Estimated by a model fitted to DFT

HfO₂ (Pca2₁), Sn–C defect pair (Sn_Hf–C_O) by ML-estimated HSE06 => pairing energy for (C_O–Sn_Hf)⁺² formed from C_O⁺² + Sn_Hf⁰ (energy cost of separating the pair) 1.23 eV